Estimated by a model fitted to DFT

Fd-3m Bi2Ir2O7(111) on Pm-3m HoHg(100); surrogate r2SCAN+rVV10; W_sep 5.1 J/m2
film of rhombohedral Ni3C(10-14) on cubic TbHg(111); surrogate r2SCAN+rVV10; W_sep 3.6 J/m2
film of tetragonal SnO(001) on orthorhombic InSbS3(001); surrogate r2SCAN+rVV10; W_sep 0.3 J/m2
film of cubic LaSb(100) on orthorhombic Nb2B3(010); surrogate r2SCAN+rVV10; W_sep 2.7 J/m2
film of cubic Sc3InN(100) on body-centered cubic Li(110); surrogate r2SCAN+rVV10; W_sep 1.5 J/m2
Cmce Bi2TeO6(010) on Fm-3m Mg2Si(111); surrogate r2SCAN+rVV10; W_sep 1.8 J/m2
film of tetragonal AgYTe2(100) on scheelite-type CaWO4(112); surrogate r2SCAN+rVV10; W_sep 0.8 J/m2
film of C11b TaNi2(001) on orthorhombic TcP3(100); surrogate r2SCAN+rVV10 (remark: this method failed a lab check: work of separation); W_sep 3.3 J/m2